- a-As23Ge4S22Te51: ML-r2SCAN with HSE06's shift (remark: a learned potential made the glass; this method failed a lab check) estimated Tauc band gap 0.8 eV
- amorphous Ge22Te78: ML-r2SCAN with HSE06's shift (remark: a learned potential made the glass; this method failed a lab check) estimated Tauc band gap 0.6 eV
- amorphous In53Ge22As25: ML-r2SCAN with HSE06's shift (remark: a learned potential made the glass; this method failed a lab check) estimated Tauc band gap 0.4 eV
- a-Hf0.46Ba0.31La0.23O1.575: ML-r2SCAN with HSE06's shift (remark: a learned potential made the glass; this method failed a lab check) estimated Tauc band gap 5.2 eV
- a-As30Ge27Se31Te12: ML-r2SCAN with HSE06's shift (remark: a learned potential made the glass; this method failed a lab check) estimated Tauc band gap 0.9 eV
- a-Zr0.81Zn0.08Al0.06Hf0.05O1.89: ML-r2SCAN with HSE06's shift (remark: a learned potential made the glass; this method failed a lab check) estimated Tauc band gap 5.1 eV
- a-As15Ge60Sb17Te8: ML-r2SCAN with HSE06's shift (remark: a learned potential made the glass; this method failed a lab check) estimated Tauc band gap 0.3 eV
- amorphous Mo33Si30La23B14 oxide: ML-r2SCAN with HSE06's shift (remark: a learned potential made the glass; this method failed a lab check) estimated Tauc band gap 4.3 eV
- a-Zr0.71Ti0.17Hf0.12O2: ML-r2SCAN with HSE06's shift (remark: a learned potential made the glass; this method failed a lab check) estimated Tauc band gap 4.4 eV
- a-Zr0.43Sr0.33Si0.24O1.67: ML-r2SCAN with HSE06's shift (remark: a learned potential made the glass; this method failed a lab check) estimated Tauc band gap 5.5 eV
- a-Si0.69Al0.17Ca0.14OxNy (N/(N+O) = 0.26): ML-r2SCAN with HSE06's shift (remark: a learned potential made the glass; this method failed a lab check) estimated Tauc band gap 5.6 eV
- a-Ga34Ge35Se18Te13: ML-r2SCAN with HSE06's shift (remark: a learned potential made the glass; this method failed a lab check) estimated Tauc band gap 0.8 eV
- a-Bi32Ge46Sb22: ML-r2SCAN with HSE06's shift (remark: a learned potential made the glass; this method failed a lab check) estimated Tauc band gap 0.3 eV
- amorphous Hf78Si11Bi11 oxide: ML-r2SCAN with HSE06's shift (remark: a learned potential made the glass; this method failed a lab check) estimated Tauc band gap 4.7 eV
- a-Si63Te37: ML-r2SCAN with HSE06's shift (remark: a learned potential made the glass; this method failed a lab check) estimated Tauc band gap 1.0 eV
- a-Ge42S8Se16Te34: ML-r2SCAN with HSE06's shift (remark: a learned potential made the glass; this method failed a lab check) estimated Tauc band gap 0.6 eV
- amorphous C54Zn46 oxynitride with 50% N: ML-r2SCAN with HSE06's shift (remark: a learned potential made the glass; this method failed a lab check) estimated Tauc band gap 3.9 eV
- a-Bi0.65W0.35O2.025: ML-r2SCAN with HSE06's shift (remark: a learned potential made the glass; this method failed a lab check) estimated Tauc band gap 3.6 eV
- a-Ta0.65Al0.26Bi0.09O2.15: ML-r2SCAN with HSE06's shift (remark: a learned potential made the glass; this method failed a lab check) estimated Tauc band gap 4.6 eV
- a-Si0.58Mg0.42OxNy (N/(N+O) = 0.19): ML-r2SCAN with HSE06's shift (remark: a learned potential made the glass; this method failed a lab check) estimated Tauc band gap 5.4 eV
- a-La0.5Si0.39Sr0.11O1.64: ML-r2SCAN with HSE06's shift (remark: a learned potential made the glass; this method failed a lab check) estimated Tauc band gap 5.9 eV
- a-Si0.88Zr0.12OxNy (N/(N+O) = 0.47): ML-r2SCAN with HSE06's shift (remark: a learned potential made the glass; this method failed a lab check) estimated Tauc band gap 3.9 eV
- a-As9Ge24Sb17Te50: ML-r2SCAN with HSE06's shift (remark: a learned potential made the glass; this method failed a lab check) estimated Tauc band gap 0.5 eV
- a-As64Si15Te21: ML-r2SCAN with HSE06's shift (remark: a learned potential made the glass; this method failed a lab check) estimated Tauc band gap 0.8 eV
- a-Ba0.93La0.07O1.035: ML-r2SCAN with HSE06's shift (remark: a learned potential made the glass; this method failed a lab check) estimated Tauc band gap 3.5 eV
- a-Bi39Se52W9: ML-r2SCAN with HSE06's shift (remark: a learned potential made the glass; this method failed a lab check) estimated Tauc band gap 1.3 eV
- amorphous Fe oxynitride with 47% N: ML-r2SCAN with HSE06's shift (remark: a learned potential made the glass; this method failed a lab check) estimated Tauc band gap 2.8 eV
- amorphous Si55Ga45 oxide: ML-r2SCAN with HSE06's shift (remark: a learned potential made the glass; this method failed a lab check) estimated Tauc band gap 4.7 eV
- a-As22Se54Sn24: ML-r2SCAN with HSE06's shift (remark: a learned potential made the glass; this method failed a lab check) estimated Tauc band gap 1.1 eV
- amorphous Ge oxynitride with 29% N: ML-r2SCAN with HSE06's shift (remark: a learned potential made the glass; this method failed a lab check) estimated Tauc band gap 3.5 eV
- amorphous Hf95Si5 oxynitride with 16% N: ML-r2SCAN with HSE06's shift (remark: a learned potential made the glass; this method failed a lab check) estimated Tauc band gap 4.2 eV
- a-La0.62P0.29Ca0.09O1.745: ML-r2SCAN with HSE06's shift (remark: a learned potential made the glass; this method failed a lab check) estimated Tauc band gap 5.8 eV